These notes report only estimates from a machine-learned model of what the named methods would give, not calculations or measurements. Some random noise has been added.

According to ML-predicted r2SCAN, the interfacial work of separation for rutile-type TiO2(110) coated with Rh(001), with Si at a coverage of 0.41 ML at the boundary (remark: not checked against measurements) equals 1.3 J/m².
For reference, the ML-predicted r2SCAN film-substrate work of separation (including relaxation, with the impurity remaining on the surface where it is more stable) for a film of Al(001) on corundum-type Al2O3(0001) with a sheet density of 6.1e14 Ti atoms per cm² at the interface (remark: not checked against measurements) is 1.90 J/m2.
ML-predicted r2SCAN+rVV10 puts the impurity-modified work of separation for the Ti(0001)-on-Sr-ended SrHfO3(010) (orthorhombic perovskite structure) interface carrying an amount of B equivalent to 0.86 ML (remark: this method failed a lab check: a work of adhesion's change between two substrates) at 1.4 J/m².
The ML-predicted r2SCAN+rVV10 data give the relaxed separation work for the interface between Au(001) and YF3(111) (β-YF3 structure) containing 4.2e14 atoms/cm² of Al (remark: this method failed a lab check: a work of adhesion's change between two substrates) as 1.1 J/m2.
The ML-predicted r2SCAN data give the work of adhesion (energy per area to part the interface into relaxed surfaces, leaving the impurity where the energy is lower) for Cu(001) on V-ended V2AlC(0001) (211 MAX structure) with an amount of Mg equivalent to 0.81 ML trapped beneath the film (remark: not checked against measurements) as about 2.6 J/m2.
ML-predicted r2SCAN work of separation after relaxation for LaAlO3(10-10) (rhombohedral perovskite structure) covered first with 0.60 ML of Cl and then with Rh(001) (remark: not checked against measurements): 0.2 J/m².
In ML-predicted r2SCAN+rVV10, the relaxed work of separation (cost per unit area of detaching the film, with the impurity on the more favourable face) associated with Ru(0001) bonded to tugarinovite-type MoO2(100) with 13.4 atoms/nm² of Al in between (remark: this method has passed no lab check, and failed one on pairs that react) is 2.4 J/m2.
Within the ML-predicted r2SCAN approximation, the work of separation for the CuZn(110)-on-ZrN(001) (rock salt structure) interface carrying 9.5e14 Ti atoms per square centimetre (remark: not checked against measurements) takes the value 3.0 J/m2.
Here the relaxed work of separation (cost per unit area of detaching the film, with the impurity on the more favourable face) for the Ru(0001)-on-PdCoO2(01-12) (delafossite structure) interface carrying B at a dose of 7.3e14 cm^-2 (remark: not checked against measurements) is given by ML-predicted r2SCAN as 2.3 J/m2.
Our ML-predicted r2SCAN estimate of the work of adhesion (energy per area to part the interface into relaxed surfaces, leaving the impurity where the energy is lower) for Au(111) bonded to B-ended rhenium diboride-type ReB2(0001) with 13.8 atoms/nm² of N in between (remark: not checked against measurements) is about 0.2 J/m2.
According to ML-predicted r2SCAN+rVV10, the relaxed work of separation (cost per unit area of detaching the film, with the impurity on the more favourable face) for Pd(001)/β-silicon nitride-type Si3N4(0001) with C at an areal density of 2.7 nm^-2 between film and substrate (remark: this method failed its lab check) equals 1.8 J/m².
In the ML-predicted r2SCAN description of the Ag(111)/baddeleyite-type ZrO2(-111) interface after the addition of 4.5e14 atoms/cm² of F (remark: not checked against measurements), the relaxed work of separation (impurity left on the energetically preferred surface) is 0.9 J/m².
When an overlayer of CuAu(101) on Cu2O(111) (cuprite structure) with an amount of F equivalent to 0.69 ML at the buried interface (remark: this method failed a lab check: a work of adhesion's change between two substrates) is treated with ML-predicted r2SCAN+rVV10, the impurity-modified work of separation is 1.7 J/m².
